These calculated values have been blurred a little, so none is exact

approximate HSE06 gives La on Hf's site next to S on O's site in monoclinic HfO2 (space group P21/c) (remark: the host may rearrange around La_Hf–S_O(+7); La_Hf–S_O(+7) may not be converged; La_Hf–S_O(+5) may not be converged; the host may rearrange around La_Hf–S_O(+5); a level of La_Hf–S_O may be missing) a (7+/5+) transition level above the valence band of 0.04 eV.